# Output of a DFT surrogate for known or invented materials (not simulated directly)

With ML-r2SCAN+rVV10 shifted to the HSE06 gap, we obtain for Mo3Se7Cl4 [P21/c] a real part of the complex refractive index at 589 nm of 3.1.
Calculations on La₂Fe₉Si₄Ir₆ [Pnma] with ML-r2SCAN yield a maximum spin moment within an atomic sphere of 3.1 Bohr magnetons.